Neural-network predictions for materials that may not exist:

Task: estimate the ML-r²SCAN+rVV10 result for Fm-3m Li2Te(111)/P63mc GaN(10-10) (remark: this method failed a lab check).
Answer: work of separation (WoS) 0.92 J/m2

Q: What does ML-r²SCAN+rVV10 with HSE06 band edges give for the interface between Pb(001) and TiO2(101) (anatase structure)?
A: The electron barrier height is 0.18 eV.

Task: estimate the ML-r²SCAN+U, with HSE06's ε∞ result for orthorhombic Co1 O8 Sr4 Ta1 in Cmmm.
Answer: static dielectric constant ε0 15.7

Q: What does an ML model of the study of adsorption in HSE06 (starting from r²SCAN+rVV10's structures) give for the (111) surface of Pd5As3 in P21/m?
A: The HSE06-calculated oxygen adsorption energy ΔE_O is 1.44 eV.

Task: estimate the ML-r²SCAN+rVV10 result for P6/mmm NdGa2(10-11)/P42/mnm SnO2(100) (remark: this method failed a lab check).
Answer: work of separation (WoS) 2.14 J/m2

Task: estimate the ML-r²SCAN+rVV10 result for the (01-18) surface of Zr3TaP8 in R-3m.
Answer: vacuum work function 4.64 eV

Task: estimate the ML-DFT (r2SCAN) result for a (100)-oriented surface of tetragonal K2 O3 Sn2 in P42/nnm (from the bulk band edges).
Answer: ionization potential 2.86 eV

Task: estimate the ML-DFT (r2SCAN) result for triclinic B12 Co12 Mg3 Nb1 Si1 in P1.
Answer: enthalpy of formation -0.29 eV/atom